TiRe/β-Ga$_2$O$_3$(100) Schottky contact
functional: ML-r²SCAN with HSE06 band edges
remark: this method failed a lab check
p-SBH: 4.1 eV

Ni$_3$Sn$_4$/BAs(001) Schottky contact
functional: ML-r²SCAN with HSE06 band edges
remark: this method failed a lab check
p-SBH: 0.4 eV

TiRu/diamond(111) Schottky contact
functional: ML-r²SCAN with HSE06 band edges
remark: this method failed a lab check
p-SBH: 1.3 eV

YSi/N-terminated diamond(100) Schottky contact
functional: ML-r²SCAN with HSE06 band edges
remark: this method failed a lab check
p-SBH: 1.9 eV

V$_3$Sn/GaN(0001) Schottky contact
functional: ML-r²SCAN with HSE06 band edges
remark: this method failed a lab check
p-SBH: 2.7 eV

Y$_5$Sn$_3$/β-Ga$_2$O$_3$(001) Schottky contact
functional: ML-r²SCAN with HSE06 band edges
remark: this method failed a lab check
p-SBH: 4.3 eV

ZrIr$_3$/Si(111) Schottky contact
functional: ML-r²SCAN with HSE06 band edges
remark: this method failed a lab check
p-SBH: 0.6 eV

CaBi$_2$/GaAs(110) Schottky contact
functional: ML-r²SCAN with HSE06 band edges
remark: this method failed a lab check
p-SBH: 0.6 eV

Nb3Ga on In2AsP(110)
functional: ML-r²SCAN with HSE06 band edges
remark: this method failed a lab check
p-SBH: 0.8 eV

LaGa2 on β-Ga2O3(001)
functional: ML-r²SCAN with HSE06 band edges
remark: this method failed a lab check
p-SBH: 4.1 eV

VPt on β-Ga2O3(100)
functional: ML-r²SCAN with HSE06 band edges
remark: this method failed a lab check
p-SBH: 3.9 eV

ZrCr$_2$/AlN(10$\bar{1}$0) Schottky contact
functional: ML-r²SCAN with HSE06 band edges
remark: this method failed a lab check
p-SBH: 3.1 eV